compound	functional	remark	ideal work of separation [J/m2]
Ia-3 Y2O3 (110)/F-43m ZnS (110) interface	ML-r²SCAN+rVV10	this method failed a lab check	1.50